Estimated by a model fitted to DFT

Crystal	Space group	Case	Method	Result
baddeleyite-type HfO2	-	Sr(Hf)–As(O) pair	ML-HSE06 hybrid DFT	binding energy (energy cost of separating the pair) for neutral defects 3.83 eV
wurtzite GaN	#186	Li(i)–Si(Ga) pair	ML-predicted HSE06 hybrid DFT	binding energy (energy cost of separating the pair) for n-type limit, E_F = E_c -0.5 eV
tetragonal ZrO2	#137	Sn diffusing interstitially, 4+ charge state	ML-predicted HSE06 hybrid DFT	migration barrier 2.64 eV
SiC	P63mc	As migration by the interstitial mechanism, 4H, charge +3	estimated r2SCAN meta-GGA	migration barrier 2.53 eV
beta-Ga2O3	-	V(O)–Mo(Ga) pair	ML-predicted HSE06 hybrid DFT	binding energy (energy cost of separating the pair) for (Mo(Ga)-V(O))^1+ from Mo(Ga)^1+ + V(O)^0 0.3 eV
wurtzite AlN	#186	Ti diffusing interstitially, 3+ charge state	ML-estimated HSE06 hybrid DFT	migration barrier 2.13 eV